Neural-network predictions for real and hypothetical materials.

Formula; Space group; Case; Functional; Dissolution energy from the elemental solute [eV]
fcc germanium; -; Sb at infinite dilution; ML-DFT-r2SCAN; 0.76
Rh (metallic rhodium); P63/mmc; Al at infinite dilution; ML-DFT-r2SCAN; -2.00
Ti (titanium); P63/mmc; Ag at infinite dilution; ML-DFT-r2SCAN; 0.43
Ir (iridium); Fm-3m; S at infinite dilution; ML-DFT-r2SCAN; 2.83
face-centered cubic palladium; -; P at infinite dilution; ML-DFT-r2SCAN; -0.94
Cr; Fm-3m; dilute Pr solute; ML-DFT-r2SCAN; 4.34
Mn (elemental manganese); I-43m; W at infinite dilution; ML-DFT-r2SCAN; 0.30
Zr (zirconium); P63/mmc; Ag at infinite dilution; ML-DFT-r2SCAN; 0.29
body-centered cubic columbium; -; Ta at infinite dilution; ML-DFT-r2SCAN; -0.01
Ca (calcium metal); Im-3m; Si at infinite dilution; ML-DFT-r2SCAN; -0.38
body-centered cubic platinum; -; Cu at infinite dilution; ML-DFT-r2SCAN; -0.42